{"formula": "amorphous Te0.6Sb0.26Ge0.1As0.04", "xc": "ML-r2SCAN+D3", "remark": "a learned potential made the glass", "formation energy [eV/atom]": 0.02}